Within ML-r2SCAN with HSE06 band edges, a Zr<sub>3</sub>Ga<sub>2</sub> contact to InP(110) (remark: this method failed a lab check) is found to have an electron Schottky barrier of 0.29 eV.
Na<sub>3</sub>Tb<sub>3</sub>Re<sub>4</sub>O<sub>20</sub> (Ibam) was studied in ML-DFT (r2SCAN), where its clamped-ion dielectric permittivity ε(∞) equals 3.40.
amorphous Sm0.8B0.2O0.6N0.6 on GaN was studied in ML-r2SCAN with hybrid band edges (remark: a learned potential made the glass; this method failed a lab check; 4f levels left out), where its ΔE<sub>c</sub> (Sm<sub>0.8</sub>B<sub>0.2</sub>O<sub>0.6</sub>N<sub>0.6</sub> minus GaN) equals 0.67 eV.
A (001)-oriented surface of Ru<sub>3</sub>P<sub>4</sub> (Pm) was studied in ML-DFT (r2SCAN), where its work function Φ equals 4.98 eV.
A (001)-oriented surface of Ge(TeO<sub>3</sub>)<sub>2</sub> (P2<sub>1</sub>/c) (from the bulk band edges) was studied in ML-DFT (r2SCAN), where its E<sub>vac</sub> − E<sub>VBM</sub> equals 7.22 eV.
The point defect V<sub>O</sub><sup>×</sup> in SnGeTeO<sub>6</sub> (P-31c) (under oxygen-rich conditions) was studied in ML-hybrid DFT (HSE06), where its defect formation enthalpy ΔH<sub>f</sub> equals 3.02 eV.
Within ML-DFT (PBEsol), Tl2Te (Fm-3m) is found to have a B<sub>0</sub> of 23.1 GPa.
Ru and Y on each other's sites in Y2RuPd (P4/mmm) (charge: 0) was studied in ML-DFT (r2SCAN), where its ΔE for site exchange of a nearby atom pair equals 3.93 eV.
Within ML-DFT (r2SCAN), HfSiO<sub>4</sub> with a Bi<sub>3</sub>Ir overlayer (remark: a learned potential made the glass) is found to have an unrelaxed work of adhesion of 0.14 J m⁻².
I4/mmm Ba2ZrO4(001) on Fd-3m CoAl2O4(110) was studied in ML-r2SCAN+rVV10 (remark: this method failed a lab check), where its work per unit area to separate the interface into two free surfaces equals 1.11 J m⁻².
GeOSe (Pbcn) was studied in ML-r2SCAN+rVV10 (remark: without LO-TO splitting), where its highest optical phonon frequency at Γ equals 834 cm^-1.
Ba2Zn2Ge3 (C2/m) was studied in ML-DFT (r2SCAN), where its B<sub>0</sub> equals 46.3 GPa.
Within ML-r2SCAN+rVV10, KLi2AsBr6 (R-3) is found to have a formation energy per atom of -1.24 eV per atom.
Within ML-r2SCAN+rVV10, amorphous Si80Mg20 oxynitride with 84% N (remark: a learned potential made the glass) is found to have a density ρ of 2.96 g/cm3.
ScMnSi (P-62m) was studied in ML-DFT (r2SCAN), where its plasma frequency ω<sub>p</sub> equals 1.87 eV.
Sc16TiW15N48 (P1) was studied in ML-DFT (r2SCAN), where its predicted E<sub>gap</sub> equals 0.76 eV.
Within ML-DFT (r2SCAN), Nb<sub>2</sub>WCo (P4/mmm) is found to have a predicted E<sub>gap</sub> of 0.00 eV.
O vacancy in SrSi4O9 (Ama2) was studied in ML-r2SCAN with HSE06 band edges (remark: further charges may be stable), where its donor level (+1/0) above E<sub>v</sub> equals 2.98 eV.
Within ML-DFT (r2SCAN), crystalline PbWC2 on amorphous ZrO2 (remark: a learned potential made the glass) is found to have an unrelaxed work of adhesion of 0.85 J m⁻².
Lu<sub>2</sub>Si<sub>2</sub>O<sub>7</sub> (C2/c) was studied in ML-r2SCAN+rVV10, where its rigidity modulus equals 67 GPa.
a Fe(110) contact to ZrSe<sub>2</sub> monolayer was studied in ML-r2SCAN+rVV10, where its rigid work of separation equals 1.62 J m⁻².
BaBeSiO<sub>4</sub> (Cm) was studied in ML-DFT (r2SCAN), where its formation energy per atom equals -3.15 eV per atom.
Within ML-DFT (r2SCAN), W with Be in solid solution (550 K) is found to have a grain-boundary segregation free energy ΔG<sub>seg</sub> of -1.86 eV.
Within ML-DFT (r2SCAN), CaHf<sub>2</sub>SeO<sub>8</sub> (C2/m) is found to have an effective mass of electrons of 0.79 m_e.